Rough figures, taken from calculations and perturbed at random.

Question: For iron sitting on aluminum or gallium sites where the Al0.25Ga0.75As layer meets the underlying GaAs(001) (1.56×10¹⁴ atoms/cm²), what is the band offset shift (Al0.25Ga0.75As − GaAs) in approximate r2SCAN? Answer: 0.0 eV.
What does approximate r2SCAN give for the grain boundary segregation free energy of P in the Co matrix (T = 400 K)? about -1.18 eV.
For the antimony impurity occupying silicon site 1 in plane 2, surrounded by 4 Si, at an amorphous Ni0.50Si0.50 contact on silicon (sample 3), the E_seg relative to the bulk at the approximate HSE06 with spin–orbit coupling level of theory is about -0.94 eV.
When cadmium sitting on gallium or indium sites where the In0.25Ga0.75As layer meets the underlying GaAs(001) (1.56×10¹⁴ atoms/cm²) is treated with approximate r2SCAN, the segregation energy from bulk GaAs is -0.23 eV.
In this work, the conduction band discontinuity ΔE_c (positive if higher in Si0.5Ge0.5) for the Si0.5Ge0.5/Si(111) heterointerface (remark: the alloy is an ordered stand-in) at the approximate HSE06 level is 0.10 eV.
Applied to the H interstitial at the interface between Ge and the Si(110) substrate (1.59×10¹⁴ atoms/cm²), approximate HSE06 gives the energy of an interstitial in Ge away from the interface, relative to the main interface site as about -0.06 eV.
Going by approximate r2SCAN, the segregation energy from bulk GaN for iron sitting on aluminum or gallium sites where the Al0.25Ga0.75N layer meets the underlying GaN(0001) (2.85×10¹⁴ atoms/cm²) should be about 0.06 eV.
The short answer is that the approximate r2SCAN+rVV10 with HSE06 band edges valence band discontinuity ΔE_v (positive if higher in the film) for Cmc21 Si2N2O(100) on Pnma LaFeO3(110) is about -0.73 eV.
The approximate HSE06 with spin–orbit coupling prediction for the E_seg relative to the bulk of As for Si in the film (site 5, with 8 Ti and 1 Ge as neighbours) at a contact of amorphous Ti0.62(Si,Ge)0.38 on Si0.5Ge0.5, sample 1 is about -1.6 eV.
For Zn in the Al matrix (T = 850 K), the approximate r2SCAN grain boundary segregation free energy is about 0.00 eV.
Here the conduction band discontinuity ΔE_c (positive if higher in the insulator) for gallium nitride covered by a-Hf0.5Si0.5O1.22N0.52 (remark: a learned potential made the glass; this method failed a lab check: barrier for electrons) is given by approximate r2SCAN with hybrid band edges as about 2.00 eV.
Result for samarium oxysulfide (0001) (P-3m1) covered by AlInP2(100) (P-4m2) [zincblende (110)] (remark: 4f levels left out), approximate r2SCAN+rVV10 with HSE06 band edges level, valence band discontinuity ΔE_v (positive if higher in the film): 1.8 eV.
We report the approximate HSE06 migration barrier in all three dimensions for migration of the platinum interstitial in ZnTe (zinc telluride) (q=0) as about 0.8 eV.
In the approximate r2SCAN with HSE06 band edges description of Sr5Si3 on top of silicon(001), with Sb segregation (remark: this method failed its lab check), the φ_Bn is 0.27 eV.
Using approximate r2SCAN+rVV10, we find that the interfacial work of separation for BaSiN2(010) (Cmce) grown on strontium pyrotantalate (010) (Cmcm) is 0.8 J/m2.
For reference, the approximate r2SCAN+rVV10 with HSE06 band edges conduction band discontinuity ΔE_c (positive if higher in the film) for Fm-3m ZrO2(111) on R3m Sb2TeSe2(0001) is 2.2 eV.
Question: For a carbon–nitrogen defect pair (CO–NO) in α-quartz SiO2 (P3221), what is the association energy (positive = bound) for neutral defects in approximate HSE06? Answer: about 2.9 eV.
